Compound; Symmetry; Method; Reflectance below the gap
ZnGeSe₂; I-42d, tetragonal; ML-DFT-HSE06; 0.25